V3Pt/AlGaN2(0001) contact
functional: ML-r²SCAN with HSE06 band edges
remark: this method failed a lab check
n-type SBH: 0.91 eV

PtSn2(111) (Fm-3m)/YB4(100) (P4/mbm) interface
functional: ML-r²SCAN+rVV10
remark: this method failed a lab check
interface separation energy: 1.97 J/m²

AlCuPd3Pt (P-6m2), (10-11) surface
functional: ML-r²SCAN
surface energy: 1.74 J/m²

SrYPt4Zn2 (Amm2)
functional: ML-r²SCAN
shear modulus μ: 38.5 GPa

VZnCoF10 (P31m)
functional: ML-r²SCAN+rVV10, without spin-orbit coupling, averaged at 300 K, over all directions
avg. mh*: 10.9 m₀

amorphous 58.3Ta2O5·15.7P2O5·26.1GeO2
functional: ML-r²SCAN
remark: a learned potential made the glass
ε(0): 13.2

Li3BS3 (Pnma), substitutional titanium impurity at the boron site (Ti_B), in the growth that favours it most
functional: ML-r²SCAN with HSE06 band edges
remark: further charges may be stable
defect formation energy at mid-gap: 1.45 eV

Pb3Ga3Ge2SbO14 (P321), vacancy-mediated lead self-diffusion, ion charge: 2, path: the easiest
functional: ML-HSE06 on a learned potential's paths
Em: 1.76 eV

ScPt2W (Fm-3m), Pt_Sc–Sc_Pt double antisite, charge: 0
functional: ML-r²SCAN
total energy change on exchanging the positions of two nearby atoms: 1.22 eV

Al2TiCl8 (C2/c)
functional: ML-r²SCAN+U+rVV10 and HSE06
static dielectric constant κ: 4.05

Ta3Al3C5 (P63/mmc), neutral vacant aluminum site (Va_Al), Al-rich
functional: ML-r²SCAN
defect formation enthalpy ΔHf: 1.63 eV

a-Sn0.6Mg0.34Al0.06O1.106N0.349
functional: ML-r²SCAN+rVV10
remark: a learned potential made the glass
formation energy: -1.79 eV per atom